Surrogate-model predictions for known or invented materials.

| formula | space group | functional | states at Fermi level [per eV per atom] |
|---|---|---|---|
| monoclinic Hf4Re12Bi3C14 | P2_1/m | ML-DFT (PBEsol) | 0.307 |
| orthorhombic LiNb5Ru6 | Immm | ML-DFT (r2SCAN) | 0.69 |
| trigonal Zr25Te48 | P-31m | ML-vdW-DF-cx | 0.360 |
| trigonal MgAu2Te6 | P-31m | ML-DFT (r2SCAN) | 0.472 |